Formula  Space group  Case  Theory  Remark  Result
Be1 Ni3 Sc2  R-3m  interchange of one Ni atom and one Sc atom, charge: 0  ML-r²SCAN  -  swap energy ΔE_swap for two nearby atoms 2.3 eV
Ti3AlC (100) [Pm-3m] with a NbAs (001) [I4_1md] overlayer  -  -  ML-r2SCAN+rVV10  this method failed a lab check  work of separation W_sep 4.0 J/m²
K1 O4 Sb2  P2/m  -  ML-HSE  -  estimated band gap 2.6 eV
Ba3Ag4Ge2  C2/m  -  ML-r²SCAN  -  plasma frequency 2.4 eV
Br4 Hg2 In1 Tl1  P1  indium diffusion via vacancies, ion charge: 1, path: the easiest  ML-HSE06 on a learned potential's paths  -  migration energy barrier 0.7 eV
F6 Fr2 Ga1 Tl1  Fm-3m  -  ML-r2SCAN+U  -  effective mass of electrons 0.9 mₑ
Ba2SmTiCu2B4O13  P21/c  -  ML-r2SCAN+U  4f levels left out  estimated band gap 1.1 eV
ZrO2 (210) [Pca2_1]/Ba2ZnN2 (110) [I4/mmm] heterostructure  -  -  ML-r2SCAN+rVV10 with HSE06 band edges  -  valence band offset (ZrO2 relative to Ba2ZnN2) -2.6 eV